Estimated by a model fitted to DFT

C-terminated Ti3AlC(111) covered by CuAu(101) by ML-r²SCAN+rVV10 (remark: this method has passed no lab check, and failed one on pairs that react) → W_sep 2.99 J/m2
P63/mcm Hf5Ge3(10-11) on Fm-3m ThO2(110) by ML-r²SCAN+rVV10 (remark: this method failed a lab check: work of separation) → W_sep 1.72 J/m2
Pm-3m SrTl(100) on R-3 Ba2BiSbO6(01-12) by ML-r²SCAN+rVV10 (remark: this method failed a lab check: work of separation) → W_sep 0.73 J/m2
Hf(10-10) [P6_3/mmc] on top of LiTa3O8(110) [C2/c] by ML-r²SCAN+rVV10 (remark: this method failed a lab check: work of separation) → W_sep 2.73 J/m2
Fe3C(010) [Pnma] on top of MgO2H2(0001) [P-3m1] by ML-r²SCAN+rVV10 (remark: this method failed a lab check: work of separation) → W_sep 0.49 J/m2
TaP(001) [I4_1md] on top of ZrGe2(010) [Cmcm] by ML-r²SCAN+rVV10 → W_sep 4.38 J/m2
BaCu2S2(001) [Pnma] on top of TlBiS2(10-14) [R-3m] by ML-r²SCAN+rVV10 → W_sep 1.22 J/m2
Na(110) on RuO2(101) (rutile structure) by ML-r²SCAN+rVV10 (remark: this method has passed no lab check, and failed one on pairs that react) → W_sep 1.94 J/m2
I4/mmm MoSi2(001) on Fd-3m LiGa(100) by ML-r²SCAN+rVV10 → W_sep 2.24 J/m2
P63/mmc Ti(10-11) on Cmcm NbB(111) by ML-r²SCAN+rVV10 → W_sep 4.82 J/m2
Zn(0001) [P6_3/mmc] on top of Ag2ZnSnS4(001) [I-42m] by ML-r²SCAN+rVV10 (remark: this method failed a lab check: work of separation) → W_sep 0.84 J/m2
ZnO2H2(101) [P2_12_12_1] on top of YN(100) [Fm-3m] by ML-r²SCAN+rVV10 → W_sep 0.87 J/m2
Fm-3m AcH2(111) on P63/mmc Ti3SiC2(0001) by ML-r²SCAN+rVV10 → W_sep 2.2 J/m2
PbS(110) [Fm-3m] on top of AgInSe2(110) [I-42d] by ML-r²SCAN+rVV10 → W_sep 0.8 J/m2
MoP(0001) [P-6m2] on top of YI3(0001) [R-3] by ML-r²SCAN+rVV10 (remark: this method failed a lab check: work of separation) → W_sep 0.73 J/m2
F-43m ZnS(110) on P-3m1 Rb2PtC2(10-10) by ML-r²SCAN+rVV10 → W_sep 0.38 J/m2
C2/m Pt3Si(110) on Pm-3m ZrIr3(100) by ML-r²SCAN+rVV10 → W_sep 4.66 J/m2
W5Si3(101) [I4/mcm] on top of Nb(110) [Im-3m] by ML-r²SCAN+rVV10 → W_sep 4.54 J/m2
Ca2Si(001) [Pnma] on top of ZrS2(0001) [P-3m1] by ML-r²SCAN+rVV10 → W_sep 1.07 J/m2
Ti2AlN(0001) [P6_3/mmc] on top of CdSe(0001)A [P6_3mc] by ML-r²SCAN+rVV10 (remark: this method failed a lab check: work of separation) → W_sep 2.72 J/m2
P42/nmc Nb4O5(100) on P-4m2 Si3Ge(112) [diamond structure (110)] by ML-r²SCAN+rVV10 (remark: this method failed a lab check: work of separation) → W_sep 2.82 J/m2
HfH2(101) [I4/mmm] on top of TiB2(0001) [P6/mmm] by ML-r²SCAN+rVV10 → W_sep 4.03 J/m2
Ir3Si(001) [I4/mcm] on top of Ar(100) [Fm-3m] by ML-r²SCAN+rVV10 (remark: this method failed a lab check: work of separation) → W_sep 0.25 J/m2
Nb21S8(110) [I4/m] on top of Cr2AlC(0001) [P6_3/mmc] by ML-r²SCAN+rVV10 → W_sep 4.39 J/m2
TeO2(110) [P4_12_12] on top of CaZnF4(112) [I4_1/a] by ML-r²SCAN+rVV10 → W_sep 0.66 J/m2
Pt(111) [Fm-3m] on top of BaS3(101) [P-42_1m] by ML-r²SCAN+rVV10 (remark: this method failed a lab check: work of separation) → W_sep 1.35 J/m2
TiN(100) [Fm-3m] on top of Ta4N5(001) [I4/m] by ML-r²SCAN+rVV10 → W_sep 4 J/m2
Pd2B(010) [Pnnm] on top of W2C(101) [Pbcn] by ML-r²SCAN+rVV10 → W_sep 3.47 J/m2
MoO2(100) [P4_2/mnm] on top of SiC2N4(111) [Pn-3m] by ML-r²SCAN+rVV10 (remark: this method failed a lab check: work of separation) → W_sep 1.21 J/m2
P4/mmm NbIr(100) on Pm-3m MgPd(111) by ML-r²SCAN+rVV10 → W_sep 3.84 J/m2
SrHg(111) [Pm-3m] on top of Pt3Ge(101) [I4/mcm] by ML-r²SCAN+rVV10 → W_sep 2.37 J/m2
I4/mmm VNi3(101) on C2/m Sr2Ru3O10(10-1) by ML-r²SCAN+rVV10 → W_sep 5.31 J/m2